Estimates from a network trained on simulations:

| Crystal | Method | Remark | Result |
|---|---|---|---|
| Ba0.5Pb0.5TiO3/La0.5Bi0.5ScO3 interface, (001) orientation, at the in-plane lattice constant of PrScO3 | an ML model of a dielectric-dependent hybrid + spin-orbit coupling | this method failed a lab check | valence band step from La0.5Bi0.5ScO3 to Ba0.5Pb0.5TiO3 -0.04 eV |
| β-Al0.75Ga1.25O3/β-Al1.5In0.5O3 interface, (010) orientation, at the in-plane lattice constant of β-In0.25Ga1.75O3 | an ML model of a dielectric-dependent hybrid + spin-orbit coupling | this method failed a lab check | valence band step from β-Al1.5In0.5O3 to β-Al0.75Ga1.25O3 0.28 eV |
| Ca0.5Pb0.5Zr0.75Sn0.25O3/Sr0.5Ca0.5ZrO3 on KTaO3(001) | an ML model of a dielectric-dependent hybrid + spin-orbit coupling | this method failed a lab check | valence band step from Sr0.5Ca0.5ZrO3 to Ca0.5Pb0.5Zr0.75Sn0.25O3 1.50 eV |
| BaZrO3/BaSn0.5Ge0.5O3 interface, (001) orientation, at the in-plane lattice constant of PbSnO3 | an ML model of a dielectric-dependent hybrid + spin-orbit coupling | this method failed a lab check | valence band step from BaSn0.5Ge0.5O3 to BaZrO3 -0.29 eV |
| Sr0.5Pb0.5SnO3/La0.5Bi0.5Sc0.5Lu0.5O3 interface, (001) orientation, at the in-plane lattice constant of La0.5Bi0.5Sc0.5Lu0.5O3 | an ML model of a dielectric-dependent hybrid + spin-orbit coupling | this method failed a lab check | valence band step from La0.5Bi0.5Sc0.5Lu0.5O3 to Sr0.5Pb0.5SnO3 -0.35 eV |
| LaScO3/BiIn0.5Y0.5O3 on PbZr0.75Sn0.25O3(001) | an ML model of a dielectric-dependent hybrid + spin-orbit coupling | this method failed a lab check | valence band step from BiIn0.5Y0.5O3 to LaScO3 -0.83 eV |
| NaTa0.25Sb0.75O3/BaHf0.75Ti0.25O3 on BaSn0.5Ti0.5O3(001) | an ML model of a dielectric-dependent hybrid + spin-orbit coupling | this method failed a lab check | valence band step from BaHf0.75Ti0.25O3 to NaTa0.25Sb0.75O3 -0.22 eV |
| β-Al0.25Ga1.75O3/β-LuScO3 interface, (001) orientation, at the in-plane lattice constant of β-Al0.5In0.5GaO3 | an ML model of a dielectric-dependent hybrid + spin-orbit coupling | this method failed a lab check | valence band step from β-LuScO3 to β-Al0.25Ga1.75O3 -0.30 eV |